Surrogate-model predictions

Formula	Method	Remark	W_sep [J/m²]
SrZn2P2 (0001) (P-3m1) on a Th2N2Te (101) (I4/mmm) substrate	estimated r2SCAN+rVV10	-	1.07
tantalum carbide (100) (Fm-3m) on a pentamolybdenum trisilicide (100) (I4/mcm) substrate	estimated r2SCAN+rVV10	-	3.42
ScPd3 (100) (Pm-3m) on a magnesium oxide (100) (Fm-3m) substrate	estimated r2SCAN+rVV10	this method failed a lab check: work of separation	0.94
Nb2AlC (0001) (P63/mmc) on an YbHg (100) (Pm-3m) substrate	estimated r2SCAN+rVV10	-	3.08
LiPd (0001) (P-6m2) on a ruthenium (10-10) (P63/mmc) substrate	estimated r2SCAN+rVV10	-	3.59
BST50 (100) (I4mm) [perovskite (110)] on a lanthanum tantalate (100) (P21/c) substrate	estimated r2SCAN+rVV10	-	1.31
nickel nitride (10-11) (P6322) on a scandium oxysulfide (0001) (P63/mmc) substrate	estimated r2SCAN+rVV10	this method failed a lab check: work of separation	1.65
dimolybdenum nitride (101) (I41/amd) on a silver (111) (Fm-3m) substrate	estimated r2SCAN+rVV10	-	2.86
copper germanium telluride (010) (Imm2) on a zirconia (001) (P42/nmc) substrate	estimated r2SCAN+rVV10	this method failed a lab check: work of separation	0.32
LaPb3 (110) (Pm-3m) on an alumina (01-12) (R-3c) substrate	estimated r2SCAN+rVV10	this method failed a lab check: work of separation	0.87
erbium (10-10) (P63/mmc) on a pentatungsten trisilicide (101) (I4/mcm) substrate	estimated r2SCAN+rVV10	-	3.68
Zr5Si3 (10-10) (P63/mcm) on a zirconium digermanide (021) (Cmcm) substrate	estimated r2SCAN+rVV10	-	3.12
Fm-3m NiSi2(111) on Im-3m Ta(110)	estimated r2SCAN+rVV10	-	3.9
Hf5Si3 (10-10) (P63/mcm) on a Ti5Al2C3 (0001) (R-3m) substrate	estimated r2SCAN+rVV10	-	4.21
Hf5Te4 (110) (I4/m) on an indium fluoride (01-12) (R-3c) substrate	estimated r2SCAN+rVV10	this method failed a lab check: work of separation	1.08
YCu5 (10-10) (P6/mmm) on a holmium arsenide (100) (Fm-3m) substrate	estimated r2SCAN+rVV10	-	1.85
HoMg (100) (Pm-3m) on a Ta3AlC2 (0001) (P63/mmc) substrate	estimated r2SCAN+rVV10	-	3.32
lanthanum bromide (10-10) (P63/m) on a vanadium tetrasulfide (11-1) (C2/c) substrate	estimated r2SCAN+rVV10	-	0.31
Co2MnGa (100) (Fm-3m) on a LaCuO3 (01-12) (R-3c) substrate	estimated r2SCAN+rVV10	-	5.26
yttrium (0001)/Ta-terminated ε-Fe2N-structured ditantalum nitride (0001) stack	estimated r2SCAN+rVV10	this method has passed no lab check, and failed one on pairs that react	3.6
rhenium (0001)/FeSi-structured rhodium silicide (110) stack	estimated r2SCAN+rVV10	this method has passed no lab check, and failed one on pairs that react	3.81
P63/m Nb3S4(11-20) on Pm-3n Mo3Si(100)	estimated r2SCAN+rVV10	-	2.3
beryllium (0001) (P63/mmc) on a gallium arsenide (110) (F-43m) substrate	estimated r2SCAN+rVV10	this method failed a lab check: work of separation	1.27
tin selenide (100) (Pnma) on a silver copper sulfide (001) (Cmcm) substrate	estimated r2SCAN+rVV10	-	0.5
Ta2Ni (110) (I4/mcm) on a Hf3AlN (010) (Cmcm) substrate	estimated r2SCAN+rVV10	-	4.7
silicon disulfide (010) (Ibam) on a barium tungstate (001) (I41/a) substrate	estimated r2SCAN+rVV10	-	0.35
iridium (111)/B-terminated rhenium diboride-structured rhenium diboride (0001) stack	estimated r2SCAN+rVV10	this method has passed no lab check, and failed one on pairs that react	3.25
zirconium diboride (0001) (P6/mmm) on a palladium silicide (11-21) (P-62m) substrate	estimated r2SCAN+rVV10	-	4.13
Co2MnSi (111) (Fm-3m) on a Ca4Sb2O (001) (I4/mmm) substrate	estimated r2SCAN+rVV10	this method failed a lab check: work of separation	1.69
scandium digermanide (001) (Cmcm) on an aluminum (100) (Fm-3m) substrate	estimated r2SCAN+rVV10	-	1.86
copper dialuminide (110) (I4/mcm) on a niobium phosphide (001) (I41md) substrate	estimated r2SCAN+rVV10	-	3.73
calcium titanate (010) (Pnma) on a HZO (001) (P-1) [baddeleyite (001)] substrate	estimated r2SCAN+rVV10	-	2.33